- Ca₆Th₈W₁₂C₉N₅ in Pmmn, No. 59, (010) surface: ML-r2SCAN O adsorption energy (r2SCAN) -2.2 eV
- La₉Mg₄Ti₁₆Ge₃O₄₈ in C2/c, No. 15: ML-r²SCAN+U (remark: without LO-TO splitting) highest Γ-point phonon frequency 785 cm-1
- CdGa₂₄Pd₂O₂₄ in C222₁, No. 20: ML-r2SCAN (remark: without LO-TO splitting) highest Γ-point phonon frequency 717 cm-1
- HfSc₆Ni₄As₆ in P4/mmm, No. 123, (001) surface: ML-r2SCAN surface energy σ 0.9 J/m²
- HgTe in P6₃mc, No. 186, (10-10) surface: ML-r2SCAN surface energy σ 0.1 J/m²
- Sr₃Sc₄Ga₄ in Immm, No. 71: ML-r2SCAN predicted VBM–CBM gap 0.0 eV
- LuMg₁₁Ir in C2/m, No. 12, (10-1) surface: an ML model of the study of adsorption in HSE06+D4 (starting from r²SCAN's structures) ΔE_ads(OH) at the HSE06-D4 level -2.0 eV
- HgPb₇ in Fm-3m, No. 225, (211) surface: ML-r²SCAN+rVV10 work function φ 3.9 eV
- amorphous 33.3In₂O₃–38.7SnO₂–17.3SiO₂–10.7GeO₂ (mol%): ML-r²SCAN+rVV10 (remark: a learned potential made the glass) density 6.0 g/cm^3
- Pb/diamond(111) Schottky junction: ML-r2SCAN interface energy 3.9 J/m²
- NbOs/HfSiO₄ interface: ML-r2SCAN (remark: a learned potential made the glass; this method failed a lab check) effective workfunction Φ_eff 4.2 eV
- TiTh3Ge2N2 in P3m1: ML-r2SCAN intraband plasma frequency 2.9 eV
- Ni38SnO40 in Cm, neutral Ni vacancy, Ni-rich: ML-r²SCAN+U E_f 2.0 eV
- amorphous Sb74Al26 oxynitride with 32% N: an ML model of a learned potential density 4.9 g/cm^3
- SrCaCuP₂Ir in P1, No. 1: ML-r2SCAN intraband plasma frequency 2.7 eV
- Ag₂SbAsC₄S₄ in I-4m2, No. 119: ML-r2SCAN predicted VBM–CBM gap 0.5 eV